Crystal  Space group  Case  Method  Remark  Result
amorphous Al75Sc17Hf8 oxide  -  -  ML-r2SCAN+rVV10  a learned potential made the glass  density 3.94 g/cm^3
ordered InTe0.5Se0.5  Pmc21  temperature: 300  ML-r2SCAN+rVV10  -  directionally averaged lattice thermal conductivity κl at room temperature for a monoisotopic composition (Peierls–Boltzmann equation, r2SCAN) 3.01 W/m-K